These calculated values have been blurred a little, so none is exact

Crystal & Space group & Case & Method & Remark & Result \\
\hline
ZnGaInO$_{4}$ & P2/m, monoclinic & zinc divacancy, ordered alloy & approximate HSE06 & v_Zn–v_Zn can rearrange into a lower defect & E$_{bind}$ (energy cost of separating the pair) for (V$_\text{Zn}$-V$_\text{Zn}$)$^{-3}$ from V$_\text{Zn}^{-2}$ + V$_\text{Zn}^{-1}$ -0.29 eV \\
rutile SnO$_{2}$ & - & complex formed by a substitutional zinc impurity at the tin site and a substitutional antimony impurity at the tin site & approximate HSE06 & - & E$_{bind}$ (energy cost of separating the pair) for (Sb$_\text{Sn}$-Zn$_\text{Sn}$)$^{0}$ from Sb$_\text{Sn}^{+1}$ + Zn$_\text{Sn}^{-1}$ 0.86 eV \\
wurtzite AlN & - & complex formed by a substitutional hafnium impurity at the aluminum site and a substitutional carbon impurity at the nitrogen site & approximate HSE06 & - & E$_{bind}$ (energy cost of separating the pair) for (C$_\text{N}$-Hf$_\text{Al}$)$^{+1}$ from C$_\text{N}^{0}$ + Hf$_\text{Al}^{+1}$ 0.28 eV \\
β-Ga$_{2}$O$_{3}$ & C2/m, monoclinic & complex formed by an oxygen vacancy and a substitutional germanium impurity at the gallium site & approximate HSE06 & - & E$_{bind}$ (energy cost of separating the pair) for (Ge$_\text{Ga}$-V$_\text{O}$)$^{+1}$ from Ge$_\text{Ga}^{+1}$ + V$_\text{O}^{0}$ 0.69 eV \\
α-quartz SiO$_{2}$ & - & complex formed by a hydrogen interstitial defect and a substitutional aluminum impurity at the silicon site & approximate HSE06 & - & E$_{bind}$ (energy cost of separating the pair) for (Al$_\text{Si}$-H$_\text{i}$)$^{+1}$ from Al$_\text{Si}^{0}$ + H$_\text{i}^{+1}$ 0.62 eV \\
o-HfO$_{2}$ & Pca2$_{1}$, orthorhombic & complex formed by a substitutional zirconium impurity at the hafnium site and a substitutional silicon impurity at the hafnium site & approximate HSE06 & - & E$_{bind}$ (energy cost of separating the pair) for (Si$_\text{Hf}$-Zr$_\text{Hf}$)$^{-1}$ from Si$_\text{Hf}^{-1}$ + Zr$_\text{Hf}^{0}$ -0.4 eV \\
bixbyite In$_{2}$O$_{3}$ & Ia$\bar{3}$, cubic & complex formed by interstitial oxygen and a hydrogen interstitial defect & approximate HSE06 & - & E$_{bind}$ (energy cost of separating the pair) for (H$_\text{i}$-O$_\text{i}$)$^{+1}$ from H$_\text{i}^{+1}$ + O$_\text{i}^{0}$ 0.28 eV \\
monoclinic ZrO2 & P21/c & La on Zr's site next to N on O's site & approximate HSE06 & - & E$_{bind}$ (energy cost of separating the pair) for neutral pair from neutral constituents 1.76 eV \\